crystal	space group	theory	formation energy [eV/atom]
Ta$_{12}$Al$_{5}$Ag$_{8}$Au$_{5}$C$_{10}$	R-3	ML-r²SCAN	-0.41